Surrogate-model predictions for materials that may not exist (not simulated directly).

[ML-r2SCAN+rVV10] 2L-VAgP₂S₆ (remark: this method failed a lab check): work of separation = 0.249 J m-2
[ML-r2SCAN+rVV10] bilayer Mg2Ga2Se5 (remark: this method failed a lab check): work of separation = 0.250 J m-2
[ML-r2SCAN+rVV10] 2L-GaNH₃F₃ (remark: this method failed a lab check): work of separation = 0.538 J m-2
[ML-r2SCAN+rVV10] 2L-Ta₂SrSe₄ (remark: this method failed a lab check): work of separation = 0.362 J m-2
[ML-r2SCAN+rVV10] 2L-GeSb₂Se₄ (remark: this method failed a lab check): work of separation = 0.322 J m-2
[ML-r2SCAN+rVV10] 2L-LuPS₄ (remark: this method failed a lab check): work of separation = 0.228 J m-2
[ML-r2SCAN+rVV10] bilayer CrPS4 (remark: this method failed a lab check): work of separation = 0.254 J m-2
[ML-r2SCAN+rVV10] 2L-PbBi₂S₄ (remark: this method failed a lab check): work of separation = 0.280 J m-2
[ML-r2SCAN+rVV10] 2L-TaFeTe₄ (remark: this method failed a lab check): work of separation = 0.360 J m-2
[ML-r2SCAN+rVV10] 2L-NbS₃ (remark: this method failed a lab check): work of separation = 0.337 J m-2
[ML-r2SCAN+rVV10] 2L-SrGaSe₃ (remark: this method failed a lab check): work of separation = 0.294 J m-2
[ML-r2SCAN+rVV10] 2L-KThTe₃ (remark: this method failed a lab check): work of separation = 0.280 J m-2
[ML-r2SCAN+rVV10] 2L-AgInTi₂Se₆ (remark: this method failed a lab check): work of separation = 0.329 J m-2
[ML-r2SCAN+rVV10] 2L-MnS₂ (remark: this method failed a lab check): work of separation = 0.301 J m-2
[ML-r2SCAN+rVV10] two-layer CSe (bulk space group 194) (remark: this method failed a lab check): work of separation = 0.247 J m-2
[ML-r2SCAN+rVV10] 2L-PtS₃ (remark: this method failed a lab check): work of separation = 0.327 J m-2